Estimates, from a fitted model

For each compound: ML-estimated formation enthalpy [eV atom⁻¹]; ML-estimated bulk modulus K [gigapascals]; ML-estimated highest optical mode frequency [cm⁻¹]
ZnZr4N6 -1.58 200 733
SiNi2Pd3 -0.37 190 337
CuRbF3 -2.39 49 485
GePd7 -0.24 180 220
GdSi2 -0.61 90 413
Co2N6 (P2_1/c) 0.53 90 1757
SnAl 0.01 56 261
CdH2 0.17 28 1407